* MgZnO (Mg content 6.25%)/AlGaN (Al content 81.25%) heterostructure, strained to ZnO (10−10): ML-HSE06 + spin-orbit coupling (remark: this method failed a lab check) VBO (Mg0.0625Zn0.9375O relative to Al0.8125Ga0.1875N) 0.4 eV
* GaAs0.8125P0.1875/Al0.75Ga0.25As on GaSb(001): ML-HSE06 + spin-orbit coupling (remark: this method failed a lab check) VBO (GaAs0.8125P0.1875 relative to Al0.75Ga0.25As) 0.4 eV
* MgSTe (Te content 12.5%)/InAlP (In content 50%) heterostructure, strained to InP (001): ML-HSE06 + spin-orbit coupling (remark: this method failed a lab check) VBO (MgS0.875Te0.125 relative to In0.5Al0.5P) -1.0 eV
* InAlP (In content 87.5%)/Al0.75Ga0.25As0.375Sb0.625 heterostructure, strained to In0.125Al0.875Sb (001): ML-HSE06 + spin-orbit coupling (remark: this method failed a lab check) VBO (In0.875Al0.125P relative to Al0.75Ga0.25As0.375Sb0.625) -0.4 eV
* ZnS0.1875Se0.3125Te0.5/InGaAs (In content 6.25%) heterostructure, strained to GaAs (001): ML-HSE06 + spin-orbit coupling (remark: this method failed a lab check) VBO (ZnS0.1875Se0.3125Te0.5 relative to In0.0625Ga0.9375As) -0.3 eV
* InGaAs (In content 81.25%)/In0.25Al0.6875Ga0.0625As heterostructure, strained to GaAs (110): ML-HSE06 + spin-orbit coupling (remark: this method failed a lab check) VBO (In0.8125Ga0.1875As relative to In0.25Al0.6875Ga0.0625As) 0.6 eV
* InAs0.1875P0.8125/InAs0.6875P0.3125 on InP(110): ML-HSE06 + spin-orbit coupling (remark: this method failed a lab check) VBO (InAs0.1875P0.8125 relative to InAs0.6875P0.3125) -0.3 eV
* InGaP (In content 81.25%)/In0.375Al0.25Ga0.375As0.125P0.875 heterostructure, strained to GaAs (001): ML-HSE06 + spin-orbit coupling (remark: this method failed a lab check) VBO (In0.8125Ga0.1875P relative to In0.375Al0.25Ga0.375As0.125P0.875) 0.2 eV
* InGaAs (In content 81.25%)/InAlAs (In content 56.25%) heterostructure, strained to GaSb (001): ML-HSE06 + spin-orbit coupling (remark: this method failed a lab check) VBO (In0.8125Ga0.1875As relative to In0.5625Al0.4375As) 0.1 eV
* ZnSe/AlGaAs (Al content 93.75%) heterostructure, strained to GaAs (001): ML-HSE06 + spin-orbit coupling (remark: this method failed a lab check) VBO (ZnSe relative to Al0.9375Ga0.0625As) -0.5 eV
* In0.4375Ga0.5625As0.1875P0.8125/Al0.625Ga0.375As0.5Sb0.5 heterostructure, strained to GaAs (001): ML-HSE06 + spin-orbit coupling (remark: this method failed a lab check) VBO (In0.4375Ga0.5625As0.1875P0.8125 relative to Al0.625Ga0.375As0.5Sb0.5) -0.7 eV
* GaAsSb (Sb content 62.5%)/InAlAs (In content 50%) heterostructure, strained to InP (001): ML-HSE06 + spin-orbit coupling (remark: this method failed a lab check) VBO (GaAs0.375Sb0.625 relative to In0.5Al0.5As) 0.8 eV
* AlAsP (P content 81.25%)/ZnSTe (Te content 37.5%) heterostructure, strained to AlP0.875Sb0.125 (001): ML-HSE06 + spin-orbit coupling (remark: this method failed a lab check) VBO (AlAs0.1875P0.8125 relative to ZnS0.625Te0.375) -0.5 eV
* In0.25Al0.75As0.625P0.375/InAlAs (In content 87.5%) heterostructure, strained to GaAs0.625Sb0.375 (110): ML-HSE06 + spin-orbit coupling (remark: this method failed a lab check) VBO (In0.25Al0.75As0.625P0.375 relative to In0.875Al0.125As) -0.6 eV
* In0.1875Ga0.8125As0.0625Sb0.9375/Cd0.125Mg0.875S0.25Te0.75 heterostructure, strained to Zn0.25Cd0.75Se (001): ML-HSE06 + spin-orbit coupling (remark: this method failed a lab check) VBO (In0.1875Ga0.8125As0.0625Sb0.9375 relative to Cd0.125Mg0.875S0.25Te0.75) 1.4 eV
* InGaAs (In content 37.5%)/InGaSb (In content 12.5%) heterostructure, strained to GaAs (001): ML-HSE06 + spin-orbit coupling (remark: this method failed a lab check) VBO (In0.375Ga0.625As relative to In0.125Ga0.875Sb) -1.0 eV